Surrogate-model predictions

| formula | method | remark | work of separation [J/m²] |
|---|---|---|---|
| Fm-3m TiC(100) on I-4 Ni3P(110) | ML-r²SCAN+rVV10 | - | 3.04 |
| TbZn(100)/hafnium diboride (11$\bar{2}$0) interface | ML-r²SCAN+rVV10 | - | 3.6 |
| P6/mmm NbB2(0001) on Fm-3m DyH2(111) | ML-r²SCAN+rVV10 | - | 3.25 |
| titanium nitride (100)/calcium chromate (101) interface | ML-r²SCAN+rVV10 | this method failed a lab check: work of separation | 1.59 |